Estimated by a model fitted to DFT

HfO<sub>2</sub>(100) (polar orthorhombic hafnia structure)–Zr(0001) interface by ML-r2SCAN+rVV10 (remark: this method failed a lab check: a work of adhesion's change between two substrates) -> interfacial work of separation 2.49 J/m2